Surrogate-model predictions:

When an amorphous SiO₂/HfO₂ gate stack with 75% Sc–25% Yb oxide dipole layer is calculated with ML-r²SCAN (remark: a learned potential made the glass; this method failed a lab check; the HfO2 is largely crystalline), the threshold shift is -0.14 V.
We ran ML-r²SCAN on amorphous SiO2/HfO2 with an oxide layer of 75% Ag and 25% Ce (remark: a learned potential made the glass; this method failed a lab check; the HfO2 is largely crystalline) and found that its threshold shift is -0.78 V.
When an amorphous SiO₂/HfO₂ gate stack with 75% Sc–25% Ge oxide dipole layer is calculated with ML-r²SCAN (remark: a learned potential made the glass; this method failed a lab check; the HfO2 is largely crystalline), the threshold shift is -0.12 V.
When amorphous SiO2/HfO2 with an oxide layer of 50% Al and 50% P is calculated with ML-r²SCAN (remark: a learned potential made the glass; this method failed a lab check; the HfO2 is largely crystalline), the threshold shift is -0.10 V.
We ran ML-r²SCAN on amorphous SiO2/HfO2 with an oxide layer of 50% Sm and 50% P (remark: a learned potential made the glass; this method failed a lab check; the HfO2 is largely crystalline) and found that its threshold shift is -0.39 V.
When amorphous SiO2/HfO2 with an oxide layer of 75% Tl and 25% Tm is calculated with ML-r²SCAN (remark: a learned potential made the glass; this method failed a lab check; the HfO2 is largely crystalline), the threshold shift is -0.98 V.
When amorphous SiO2/HfO2 with an oxide layer of 75% Rb and 25% Ag is calculated with ML-r²SCAN (remark: a learned potential made the glass; this method failed a lab check; the HfO2 is largely crystalline), the threshold shift is -1.94 V.
When an amorphous SiO₂/HfO₂ gate stack with 75% Tl–25% P oxide dipole layer is calculated with ML-r²SCAN (remark: a learned potential made the glass; this method failed a lab check; the HfO2 is largely crystalline), the threshold shift is -1.10 V.